Estimates, from a fitted model

# ML-estimated band gap [eV]; ML-estimated coefficient of linear thermal expansion [10⁻⁶/K]; ML-estimated volume modulus [GPa]; ML-estimated highest zone-center phonon frequency [cm-1]; ML-estimated thermal conductivity [W/(m K)]
Bi2S0.5Te2.5 is 0.25, 16, 37.4, 175, 1.0
EuHgSn0.1Ge0.9Se4 [Ama2] is 1.99, 14, 35.6, 270, 0.66
NaIBr2 is 2.02, 39, 11.7, 192, 0.66
Ca4Ni2Ge5N8 is 1.48, 11, 98, 800, 12
Al0.92Sc0.08N is 5.69, 4.5, 195, 807, 14
PNCl is 4.60, 25, 14.6, 1204, 4.8
Ga5CuS8 is 2.57, 9, 58, 397, 3.4
Ag2Ti6O13 is 2.74, 7.4, 145, 871, 2.2
V0.94H0.46Si0.06O2 is 0.90, 12, 140, 1582, 3.4
Cs0.85Rb0.15SmGeSe4 is 2.25, 19, 21.3, 293, 0.70
AlO is 3.61, 7.8, 127, 710, 23
Cd4MnS5 is 2.64, 4.8, 59, 312, 3.9
Eu2PO4 is 2.45, 12, 85, 851, 2.5
Na2Pb2Zn3S8 is 1.97, 16, 35.1, 365, 1.1
Bi0.04W0.96O3 is 2.66, 5.4, 103, 1033, 6.4
Rb9La13S24 is 3.56, 14, 37.9, 265, 1.8
Pb0.9Ag0.1Se is 0.39, 20, 48.7, 119, 0.57
H7Ga2P3C5NO12 is 5.41, 19, 22.4, 3061, 2.0
Sm2TiSrO6 is 3.63, 9, 142, 709, 1.9
GdMg3InS6 [R-3c, No. 167] is 2.86, 12, 66, 374, 1.4
Tb2FeNbO6 is 0.98, 9, 163, 696, 2.0
CuSc3P2S2 is 0.87, 11, 88, 381, 3.1
InAlTe1.94S0.06 is 0.90, 18, 24.5, 359, 0.76
Sm2FeS4 is 1.11, 11, 78, 356, 1.4